Crystal & Symmetry & System & Theory & Remark & Result \\
\hline
intermetallic Mg$_3$AgZn$_2$ & P4/mmm & - & ML-r²SCAN & - & predicted bandgap 0.00 eV \\
CdSnAs$_2$(100) with a Rb$_2$HgO$_2$(001) overlayer & - & - & ML-r²SCAN+rVV10 with HSE06 band edges & - & hole barrier from Rb$_2$HgO$_2$ into CdSnAs$_2$ -0.48 eV \\
Hf$_3$Si$_2$/β-Ga$_2$O$_3$(100) interface & - & - & ML-r²SCAN & - & interfacial energy -2.25 J/m² \\
Ca$_4$Mg$_2$Bi$_2$Te$_2$C$_3$ & P4/mmm & - & ML-r²SCAN+rVV10 & - & predicted bandgap 0.00 eV \\
La$_3$Sb$_2$Se & P$\bar{3}$1m & - & ML-r²SCAN+rVV10 & - & enthalpy of formation -1.79 eV per atom \\
amorphous Zr0.6Be0.4O1.6 on Ga2AsP & - & - & ML-r²SCAN with hybrid band edges & a learned potential made the glass; this method failed a lab check & ΔE$_c$ (Zr$_{0.6}$Be$_{0.4}$O$_{1.6}$ relative to Ga$_2$AsP) 1.47 eV \\
Sc$_2$B$_2$O & P6$_3$/mmc & (20$\bar{2}$1) facet & ML-r²SCAN & - & surface energy γ 2.10 J/m² \\
interface of In$_{0.25}$Al$_{0.0625}$Ga$_{0.6875}$N with MgZnO (37.5% Mg) on GaN(10$\bar{1}$0) & - & - & ML-HSE06 with spin–orbit coupling & this method failed a lab check & electron barrier from In$_{0.25}$Al$_{0.0625}$Ga$_{0.6875}$N into Mg$_{0.375}$Zn$_{0.625}$O 0.65 eV \\
SnO$_2$(100)/BeTe(110) stack & - & - & ML-r²SCAN+rVV10 & this method failed a lab check & ideal work of separation 1.26 J/m² \\
K$_3$NbSe$_4$ (potassium niobium selenide) & Pnma & - & ML-r²SCAN+rVV10 & without LO-TO splitting & highest optical phonon frequency at Γ 328 cm^-1 \\
Y$_2$Pd$_6$BP & R$\bar{3}$m & - & ML-r²SCAN & - & free-carrier plasma frequency 3.08 eV \\
amorphous Si42Al36Sc22 oxynitride with 50% N & - & - & ML-r²SCAN with HSE06's shift & a learned potential made the glass; this method failed a lab check & predicted E$_{Tauc}$ 4.38 eV \\
ZnTe(110)/MoSe$_2$(0001) stack, fit 2 & - & - & ML-r²SCAN+rVV10 & this method failed a lab check & ideal work of separation 0.22 J/m² \\
Ba$_2$AlGeP & P2$_1$/m & missing germanium atom (VGe) & ML-r²SCAN+rVV10 with HSE06 band edges & further charges may be stable & (1+/0) charge transition level above the VBM 0.46 eV \\
Al$_2$Te$_2$Se & Cc & - & ML-HSE & - & predicted bandgap 2.59 eV \\
Ru(0001) coating on NaTaO$_3$(010) & - & - & ML-r²SCAN+rVV10 with HSE06 band edges & - & Φ$_{Bn}$ 0.47 eV \\
intermetallic Fe$_3$CoAl$_4$ & I4/mmm & (0 0 1) facet & ML-r²SCAN & - & vacuum work function 4.12 eV \\
Ba$_6$Se$_5$Te & R32 & - & ML-r²SCAN+rVV10 & - & bulk modulus K 37.9 GPa \\
Sb(0001) coating on NiSi$_2$(110) & - & - & ML-r²SCAN+rVV10 & this method failed a lab check & ideal work of separation 0.74 J/m² \\
Mg$_3$Cu$_2$B$_{10}$C$_{10}$ & P$\bar{1}$ & - & ML-r²SCAN+rVV10 & - & bulk modulus K 157 GPa \\
C$_{13}$H$_8$I$_2$O & Ccc2 & carbon interstitial (C$_\text{i}$) & ML-r²SCAN with HSE06 band edges & further charges may be stable & (1+/0) charge transition level above the VBM 1.03 eV \\
CdHf on amorphous SiO2 & - & - & ML-r²SCAN & a learned potential made the glass; this method failed a lab check & effective work function (EWF) 3.70 eV \\
MgZn(SO4)2 & P21/c & (21-1) surface & ML-r²SCAN & - & surface energy γ 0.48 J/m² \\
PtCaSe & Pca21 & - & ML-r²SCAN+rVV10 & - & r2SCAN-BTE orientationally averaged lattice thermal conductivity at room temperature in the isotopically pure limit 1.78 W/(m·K) \\